Pd3Sn (111) surface [Pm-3m] by ML-r2SCAN meta-GGA → surface energy per unit area 1.27 J/m2
Cd2Se4Ti (011) surface [P-1] by ML-r2SCAN+rVV10 → surface energy per unit area 0.39 J/m2